Estimated by a model fitted to DFT

ML-estimated HSE06 gives the first-neighbour pair formed by one Co atom in an interstitial position and Zn substituting for Ga in wurtzite GaN (remark: shallow levels aren't counted) a transition level below conduction band (+1/0) of 1.23 eV.

surrogate HSE06 gives a Co atom at an interstitial site beside N replacing an O atom in monoclinic HfO2 (P21/c) (remark: shallow levels aren't counted) a -1/-2 level below the conduction band minimum of 0.42 eV.